{"compound": "Sr4IrO6", "space_group": "R-3c, no. 167", "system": "Sr–Ir antisite pair, charge: 0", "method": "ML-r2SCAN meta-GGA", "energy to exchange two nearby atoms [eV]": 3.52}
{"compound": "Zr3Fe2O", "space_group": "P4_132, no. 213", "system": "neutral missing Fe atom, Fe-rich", "method": "ML-r2SCAN meta-GGA", "formation energy [eV]": 1.72}
{"compound": "GaP(100) covered by ZrGa2", "method": "ML-r2SCAN meta-GGA", "interface energy [J/m²]": 0.73}
{"compound": "Zr", "space_group": "P63/mmc", "system": "dilute W solute", "method": "ML-r2SCAN meta-GGA", "heat of solution from its element [eV]": 1.41}
{"compound": "Nd2O2Se(0001) deposited on CoCr2O4(110)", "method": "ML-r2SCAN+rVV10", "remark": "this method failed a lab check", "work of separation [J/m²]": 1.76}
{"compound": "Zr2NbPd5Sb2", "space_group": "P4/mbm", "method": "ML-r2SCAN meta-GGA", "plasma frequency [eV]": 2.76}
{"compound": "In5CuTe2S13", "space_group": "R-3, no. 148", "method": "ML-r2SCAN+rVV10", "bulk modulus [GPa]": 55}
{"compound": "MgCrSi2O6", "space_group": "Pbca, no. 61", "method": "ML-r2SCAN+U", "predicted band gap [eV]": 2.28}
{"compound": "P63mc ZnO(0001)A on I4/mcm SrS2(112)", "method": "ML-r2SCAN+rVV10 with HSE06 band edges", "valence offset (film less substrate) [eV]": -1.79}
{"compound": "Nb4AlC3(0001) on top of WSe2(0001)", "method": "ML-r2SCAN+rVV10 with HSE06 band edges", "remark": "this method failed a lab check", "electron barrier [eV]": 0.52}
{"compound": "AgZn2InO4", "space_group": "C2/m, no. 12", "system": "(100) facet", "method": "ML-r2SCAN meta-GGA", "ionization energy [eV]": 5.40}
{"compound": "BaPO3F", "space_group": "P21/c", "method": "ML-r2SCANh", "electronic permittivity": 2.53}
{"compound": "SrBeNpN3", "space_group": "P2_1/m, no. 11", "method": "ML-r2SCAN meta-GGA", "hole mass [m_e]": 3.6}
{"compound": "Ca3CuZn3", "space_group": "C2/m, no. 12", "system": "(100) facet", "method": "ML-r2SCAN meta-GGA", "work function [eV]": 2.76}
{"compound": "Ga4SiO8", "space_group": "C2/m, no. 12", "system": "(010) facet, from the bulk band edges", "method": "ML-r2SCAN meta-GGA", "ionization energy [eV]": 7.05}
{"compound": "a-Si0.65Al0.21La0.14O1.825", "method": "ML-r2SCAN+rVV10", "remark": "a learned potential made the glass", "formation energy [eV/atom]": -3.13}
{"compound": "CdZn4S4Se", "space_group": "Imm2", "system": "Cd on Zn's site, in the growth that favours it most", "method": "ML-r2SCAN+rVV10 with HSE06 band edges", "remark": "further charges may be stable", "formation energy with Fermi level in mid gap [eV]": 0.07}
{"compound": "NaTaN2", "space_group": "P41212", "system": "Ta on Na's site", "method": "ML-HSE06 hybrid DFT", "remark": "further charges may be stable", "transition level above valence band (+1/0) [eV]": 2.89}
{"compound": "AgMg(110)/IrO2(101) stack", "method": "ML-r2SCAN+rVV10", "remark": "this method failed a lab check", "work of separation [J/m²]": 2.86}
{"compound": "ZnSnAs", "space_group": "P2_1/c, no. 14", "method": "ML-r2SCAN meta-GGA", "formation energy [eV per atom]": -0.11}
{"compound": "KGaMo2O8", "space_group": "P-3m1, no. 164", "method": "ML-r2SCAN meta-GGA", "hole mass [m_e]": 3.09}
{"compound": "Ta2Se/single-layer SnS2 junction", "method": "ML-r2SCAN+rVV10 with HSE06 band edges", "remark": "this method failed a lab check", "electron barrier [eV]": 0.20}
{"compound": "Pnma Sb2Se3(100) on F-43m TaRuSb(100)", "method": "ML-r2SCAN+rVV10", "remark": "this method failed a lab check", "work of separation [J/m²]": 1.69}
{"compound": "GaAs(100) covered by CoIn2", "method": "ML-r2SCAN with HSE06 band edges", "remark": "this method failed a lab check", "electron barrier [eV]": 0.70}
{"compound": "Li2TlInS4", "space_group": "P4/mmm, no. 123", "method": "ML-r2SCAN meta-GGA", "electron effective mass [electron masses]": 0.251}
{"compound": "amorphous Si78La17B5 oxynitride with 13% N", "method": "ML-r2SCAN+rVV10", "remark": "a learned potential made the glass", "Young's modulus [GPa]": 78}
{"compound": "Si3P4", "space_group": "Pnma, no. 62", "system": "temperature: 300", "method": "ML-r2SCAN meta-GGA", "mean lattice thermal conductivity with one isotope of each element at 300 K by the Boltzmann equation in r2SCAN [W/(m K)]": 29.7}
{"compound": "zinc monoarsenide", "space_group": "Pbca, no. 61", "system": "neutral missing Zn atom, Zn-rich", "method": "ML-r2SCAN meta-GGA", "formation energy [eV]": 1.11}
{"compound": "orthorhombic calcium stannate", "system": "F incorporated on the O sublattice", "method": "ML-r2SCAN with HSE06 band edges", "remark": "further charges may be stable", "transition level above valence band (+1/0) [eV]": 4.15}
{"compound": "FeCr(BO3)2", "space_group": "R-3, no. 148", "method": "ML-r2SCAN+U", "shear modulus [GPa]": 111}
{"compound": "NaSr2BiTe", "space_group": "P4/nmm, no. 129", "method": "ML-HSE06 hybrid DFT", "predicted band gap [eV]": 1.05}
{"compound": "NaLiCuAl4Zn2", "space_group": "I4mm, no. 107", "system": "(001) facet", "method": "ML-r2SCAN meta-GGA", "surface energy [J/m²]": 0.33}